Surrogate-model predictions

{"compound": "hexagonal Pt2Ge(10-11)/cubic Sc3InN(110) junction", "method": "ML-estimated r2SCAN+rVV10", "separation work [J/m²]": 3.77}
{"compound": "hexagonal HfB2(0001)/cubic LaMg(100) junction", "method": "ML-estimated r2SCAN+rVV10", "separation work [J/m²]": 4.03}
{"compound": "cubic SrO(100)/orthorhombic GeS(100) junction", "method": "ML-estimated r2SCAN+rVV10", "separation work [J/m²]": 0.62}
{"compound": "orthorhombic Cd2GeAs4(100)/rhombohedral UO2F2(0001) junction", "method": "ML-estimated r2SCAN+rVV10", "separation work [J/m²]": 0.37}
{"compound": "tetragonal Nb3B2(110)/orthorhombic FeAl6(100) junction", "method": "ML-estimated r2SCAN+rVV10", "separation work [J/m²]": 3.71}
{"compound": "α-Ta(110)/tetragonal Hf2Ge(211) junction", "method": "ML-estimated r2SCAN+rVV10", "separation work [J/m²]": 4.4}
{"compound": "Cmcm Pd3Te2(010) on P63/mmc Tc(0001)", "method": "ML-estimated r2SCAN+rVV10", "separation work [J/m²]": 3.07}
{"compound": "cubic TaIr3(100)/hexagonal AlB2(10-12) junction", "method": "ML-estimated r2SCAN+rVV10", "separation work [J/m²]": 5.13}
{"compound": "CsCl-type SmRh(100)/orthorhombic Cr3C2(001) junction", "method": "ML-estimated r2SCAN+rVV10", "separation work [J/m²]": 4.33}
{"compound": "hexagonal Zn(0001)/cubic TiIr3(111) junction", "method": "ML-estimated r2SCAN+rVV10", "separation work [J/m²]": 3.11}
{"compound": "hexagonal Nb2GaC(0001)/cubic TbHg(111) junction", "method": "ML-estimated r2SCAN+rVV10", "separation work [J/m²]": 3.33}
{"compound": "α-Th(111)/orthorhombic Co2Si(100) junction", "method": "ML-estimated r2SCAN+rVV10", "separation work [J/m²]": 4.52}
{"compound": "monoclinic TiO(201)/orthorhombic CsPbBr3(010) junction", "method": "ML-estimated r2SCAN+rVV10", "remark": "this method failed a lab check: work of separation", "separation work [J/m²]": 1.32}
{"compound": "R-3m NaErS2(10-14) on P-3m1 MgBr2(0001)", "method": "ML-estimated r2SCAN+rVV10", "separation work [J/m²]": 0.22}
{"compound": "Cu(111) on Ta2B(101) (CuAl2 structure)", "method": "ML-estimated r2SCAN+rVV10", "remark": "this method has passed no lab check, and failed one on pairs that react", "ideal work of separation (W_sep) [J/m²]": 3.91}
{"compound": "cementite-type Cr3C(010)/rhombohedral PdCoO2(01-12) junction", "method": "ML-estimated r2SCAN+rVV10", "separation work [J/m²]": 4.27}